a-Nb₅₁Si₉P₄₀ / ML-r²SCAN (remark: a learned potential made the glass; the modulus is about 15% above a fully relaxed glass's) / tensile modulus: 170 GPa
amorphous Te26Se74 / ML-HSE (remark: a learned potential made the glass) / predicted energy gap excluding band tails: 1.63 eV
C2/c Ba2ZnO3(010) on Cmc21 BaZnF4(010) / ML-r2SCAN+rVV10 with HSE06 band edges / valence band offset (Ba₂ZnO₃ relative to BaZnF₄): 4.20 eV
C49-TiSi2 on AlN(10-10) / ML-r2SCAN with HSE06 band edges (remark: this method failed a lab check) / ΦBn: 2.31 eV
fcc Pt(111) on rhombohedral SrCN₂(011̄2) / ML-r2SCAN+rVV10 (remark: this method failed a lab check) / W_sep: 1.15 J/m2
Cl₁₈K₂Nb₆Pb (R3̄, No. 148), (011̄2) face / an ML model of the study of adsorption in HSE06+D4 (starting from r2SCAN's structures) / adsorption energy E_ads of CO calculated using HSE06 with the D4 dispersion correction: -0.56 eV
Cs₄KO₁₆S₄Tl₃ (C2/c, No. 15) / ML-r²SCAN / high-frequency relative permittivity: 2.75
BiY (Fm3̄m, No. 225), Biᵢ migration, path: the easiest / ML-r2SCAN on a learned potential's paths / migration barrier: 0.42 eV